Estimated by a model fitted to DFT

Formula; Symmetry; System; Theory; Result
InGaZnO4; P2/m; Sn on Ga's site next to Y on Ga's site, an ordered alloy; ML-estimated DFT-HSE06; E_bind for Sn_Ga¹⁺ + Y_Ga⁰ ⇌ (Sn_Ga–Y_Ga)¹⁺ (positive = bound) 0.03 eV
zinc-blende GaAs; F-43m; Mo on Ga's site next to interstitial Co; estimated DFT-HSE06; E_bind for Mo_Ga¹⁺ + Co_i¹⁺ ⇌ (Mo_Ga–Co_i)²⁺ (positive = bound) -0.15 eV